trigonal Al5Te6 (P-3m1), Te diffusion via vacancies, path: the easiest / ML-r2SCAN+rVV10 on a learned potential's paths / migration energy barrier 1.29 eV
TaS2 contact on ZnO(000-1) / ML-r2SCAN with HSE06 band edges (remark: this method failed a lab check) / Ec − EF at the interface 0.87 eV
tetragonal ZrIr2Ga4 (I4/mmm) / ML-r2SCAN / free-carrier plasma frequency 4.29 eV
glassy Zn<sub>26.9</sub>Zr<sub>6.8</sub>W<sub>6.4</sub>O<sub>59.8</sub> / ML-r2SCAN+rVV10 (remark: a learned potential made the glass) / ΔE_form -2.15 eV atom⁻¹
orthorhombic Al4N2S3 (Amm2), neutral vacant Al site, Al-rich / ML-r2SCAN / formation enthalpy 6.12 eV
tetragonal Pd2CuAu2ZnAl2 (P-4m2) / ML-r2SCAN / free-carrier plasma frequency 7.91 eV
monoclinic Sc2ReSi2 (C2/m) / ML-r2SCAN / bulk modulus 134 GPa
orthorhombic Sc4SiS2 (Cmc2_1), (110) slab / ML-RPBE / H adsorption energy (RPBE) -0.95 eV
non-crystalline (HfO2)0.778(In2O3)0.081(SiO2)0.086(SnO2)0.054 / ML-r2SCAN+rVV10 (remark: a learned potential made the glass) / dens. 8.40 g/cc
monoclinic Sc2Y2C3 (C2/m), neutral vacant C site, C-rich / ML-r2SCAN / formation enthalpy 1.00 eV
ZnNiSnO(PO4)2 (Pnma), neutral O vacancy, O-rich / ML-r2SCAN+U / formation enthalpy 4.02 eV
orthorhombic AgZn3InS5 (C222_1) / ML-evGW0 / predicted energy gap 2.64 eV